# Predictions of a model fitted to DFT for known or invented materials (not calculations)

Calculations on P42/mnm GeO2(110) on Cmc21 Gd3GaO6(110) with ML-r2SCAN+rVV10 with HSE06 band edges (remark: 4f levels left out) yield a valence band step from Gd₃GaO₆ to GeO₂ of -1.11 eV.